These calculated values have been blurred a little, so none is exact.

With exchange and correlation described by approximate HSE06 with spin–orbit coupling, the valence band offset E_v(Al₀.₈₇₅Ga₀.₁₂₅As₀.₀₆₂₅Sb₀.₉₃₇₅) − E_v(Zn₀.₅Mg₀.₅S₀.₂₅Te₀.₇₅) for the interface of Al₀.₈₇₅Ga₀.₁₂₅As₀.₀₆₂₅Sb₀.₉₃₇₅ with Zn₀.₅Mg₀.₅S₀.₂₅Te₀.₇₅, strained to GaSb (110) is about 1.07 eV.
As for Hg0.5Mg0.5Se/In0.5625Al0.4375As0.5P0.1875Sb0.3125 on GaSb(110), the valence band offset E_v(Hg₀.₅Mg₀.₅Se) − E_v(In₀.₅₆₂₅Al₀.₄₃₇₅As₀.₅P₀.₁₈₇₅Sb₀.₃₁₂₅) with approximate HSE06 with spin–orbit coupling comes out at about -1.2 eV.
Modelling the interface of Ga₀.₈₇₅In₀.₁₂₅N with Ga₀.₅Al₀.₅N, strained to GaN (0001) (remark: this method failed a lab check: barrier for holes) with approximate HSE06 with spin–orbit coupling, one finds that the valence band offset E_v(In₀.₁₂₅Ga₀.₈₇₅N) − E_v(Al₀.₅Ga₀.₅N) is 0.28 eV.
For the interface of Mg₀.₃₇₅Cd₀.₆₂₅Te with Mg₀.₈₇₅Cd₀.₁₂₅Te, strained to CdTe (001), we find the approximate HSE06 with spin–orbit coupling valence band offset E_v(Cd₀.₆₂₅Mg₀.₃₇₅Te) − E_v(Cd₀.₁₂₅Mg₀.₈₇₅Te) to be about 0.04 eV.
Question: For ZnS0.4375Se0.5625/GaAs on GaAs(110), what is the valence band offset E_v(ZnS₀.₄₃₇₅Se₀.₅₆₂₅) − E_v(GaAs) in approximate HSE06 with spin–orbit coupling? Answer: -0.98 eV.
According to approximate HSE06 with spin–orbit coupling, the valence band offset E_v(MgS₀.₅Se₀.₅) − E_v(Zn₀.₉₃₇₅Cd₀.₀₆₂₅S₀.₁₂₅Se₀.₈₇₅) for the interface of MgSe₀.₅S₀.₅ with Zn₀.₉₃₇₅Cd₀.₀₆₂₅S₀.₁₂₅Se₀.₈₇₅, strained to ZnSe (001) equals about -1.1 eV.
Method: approximate HSE06 with spin–orbit coupling; property: valence band offset E_v(Ge) − E_v(Si₀.₅Ge₀.₅); structure: the interface of Ge with Ge₀.₅Si₀.₅, strained to Si (110); value: 0.5 eV.
The predicted valence band offset E_v(In₀.₁₈₇₅Al₀.₃₇₅Ga₀.₄₃₇₅N) − E_v(GaN) for the interface of In₀.₁₈₇₅Al₀.₃₇₅Ga₀.₄₃₇₅N with GaN, strained to GaN (0001) (remark: this method failed a lab check: barrier for holes), using approximate HSE06 with spin–orbit coupling, is 0.09 eV.
If you need the valence band offset E_v(Si₀.₃₁₂₅Ge₀.₆₈₇₅) − E_v(Si₀.₆₅₆₂₅Ge₀.₃₄₃₇₅) for the interface of Ge₀.₆₈₇₅Si₀.₃₁₂₅ with Ge₀.₃₄₃₇₅Si₀.₆₅₆₂₅, strained to Si (001), approximate HSE06 with spin–orbit coupling gives 0.2 eV.
Result for the interface of Ge₀.₇₅Si₀.₂₅ with Ge₀.₄₀₆₂₅Si₀.₅₉₃₇₅, strained to Si₀.₂₅Ge₀.₇₅ (001), approximate HSE06 with spin–orbit coupling level, valence band offset E_v(Si₀.₂₅Ge₀.₇₅) − E_v(Si₀.₅₉₃₇₅Ge₀.₄₀₆₂₅): 0.22 eV.
Within the approximate dielectric-dependent hybrid with spin–orbit coupling approximation, the valence band offset E_v(KNb₀.₇₅Sb₀.₂₅O₃) − E_v(Ba₀.₅Pb₀.₅SnO₃) for KNb0.75Sb0.25O3/Ba0.5Pb0.5SnO3 on KNb0.75Sb0.25O3(001) takes the value about -0.1 eV.
Note that the approximate HSE06 with spin–orbit coupling valence band offset E_v(Al₀.₈₇₅Ga₀.₁₂₅Sb) − E_v(GaSb) for Al0.875Ga0.125Sb/GaSb on GaSb(001) is -0.66 eV.
If you need the valence band offset E_v(In₀.₆₈₇₅Ga₀.₃₁₂₅As) − E_v(In₀.₇₅Ga₀.₂₅As₀.₈₇₅P₀.₁₂₅) for the interface of Ga₀.₃₁₂₅In₀.₆₈₇₅As with In₀.₇₅Ga₀.₂₅As₀.₈₇₅P₀.₁₂₅, strained to InP (001), approximate HSE06 with spin–orbit coupling gives 0.15 eV.
If approximate HSE06 with spin–orbit coupling is used for the interface of CdS with ZnTe₀.₃₇₅Se₀.₆₂₅, strained to InP (001), the resulting valence band offset E_v(CdS) − E_v(ZnSe₀.₆₂₅Te₀.₃₇₅) is about -1.29 eV.
The approximate HSE06 with spin–orbit coupling number for the valence band offset E_v(GaAs₀.₈₁₂₅Sb₀.₁₈₇₅) − E_v(Al₀.₁₂₅Ga₀.₈₇₅As) of GaAs0.8125Sb0.1875/Al0.125Ga0.875As on Al0.125Ga0.875As(110) is 0.57 eV.
For the valence band offset E_v(In₀.₄₃₇₅Al₀.₅₆₂₅As₀.₅₆₂₅Sb₀.₄₃₇₅) − E_v(InAs₀.₈₁₂₅Sb₀.₁₈₇₅) for In0.4375Al0.5625As0.5625Sb0.4375/InAs0.8125Sb0.1875 on GaSb(001), the approximate HSE06 with spin–orbit coupling value is about -0.08 eV.
